{"compound": "Cd2Te3Zn", "space_group": "#9", "method": "ML-r2SCAN+rVV10", "effective mass of a hole (m*h) [m_0]": 0.6}
{"compound": "Na10Sn12Sr", "space_group": "#217", "method": "ML-DFT-r2SCAN", "static k value": 18}
{"compound": "Al3As2In3P4", "space_group": "#122", "method": "ML-DFT-HSE06", "predicted VBM–CBM gap [eV]": 2.2}
{"compound": "Bi3I9Te3Tl2", "space_group": "#12", "method": "ML-r2SCAN+rVV10", "effective mass of a hole (m*h) [m_0]": 1.1}
{"compound": "Ac3LiO9Ti2", "space_group": "#164", "method": "ML-DFT-r2SCAN", "predicted VBM–CBM gap [eV]": 3.2}
{"compound": "BaSc4Si5O17", "space_group": "P21/m", "method": "ML-r2SCAN0", "clamped-ion dielectric permittivity ε(∞)": 3.0}
{"compound": "In0.75Al0.25As0.875Sb0.125/Cd0.5Mg0.5S0.4375Se0.5625 heterostructure on In0.0625Ga0.9375Sb(001)", "method": "ML-HSE06+SOC", "remark": "this method failed a lab check", "valence band lineup (first layer measured from the second layer) [eV]": 1.4}
{"compound": "amorphous Fe62Ti27Y11 oxide", "method": "ML-r2SCAN+rVV10", "remark": "a learned potential made the glass", "mass density (ρ) [g/cm³]": 4.8}